These calculated values have been blurred a little, so none is exact.

Approximate HSE06 | a chlorine substitutional on oxygen complexed with a chlorine substitutional on oxygen in α-Al2O3 (remark: the host may rearrange around Cl_O(-1)) | binding energy of the complex (positive if bound) for E_F at the CBM | about 0.9 eV
Q: What is the approximate HSE06 binding energy of the complex (positive if bound) for E_F at midgap for a fluorine substitutional on oxygen complexed with an interstitial hydrogen atom in α-Al2O3 (R-3c)? A: about -0.09 eV.
The entry for a scandium substitutional on zirconium complexed with an oxygen vacancy defect in monoclinic ZrO2 (P2_1/c) records the approximate r2SCAN binding energy of the complex (positive if bound) for Sc_Zr⁻ + v_O²⁺ ⇌ (Sc_Zr-v_O)⁺ as about 0.4 eV.
Approximate HSE06 binding energy of the complex (positive if bound) for Ge_Zr⁰ + Nb_Zr⁺ ⇌ (Ge_Zr-Nb_Zr)⁺ for Ge on Zr's site next to Nb on Zr's site in monoclinic ZrO2 (P21/c): 0.1 eV.
For an aluminum substitutional on silicon complexed with a germanium substitutional on silicon in beta-Si3N4 (P6_3/m), we find the approximate HSE06 binding energy of the complex (positive if bound) for Al_Si⁰ + Ge_Si⁰ ⇌ (Al_Si-Ge_Si)⁰ to be -0.1 eV.
The binding energy of the complex (positive if bound) for E_F at midgap for Ti on Si's site next to a vacancy of C in 4H-SiC (P63mc), according to approximate HSE06, is about 2.18 eV.
The short answer is that the approximate HSE06 binding energy of the complex (positive if bound) for Cl_O⁺ + Na_Zn⁻ ⇌ (Cl_O-Na_Zn)⁰ for a chlorine substitutional on oxygen complexed with a sodium substitutional on zinc in wurtzite ZnO (P6_3mc) (remark: a level of Na_Zn may be missing) is 0.58 eV.
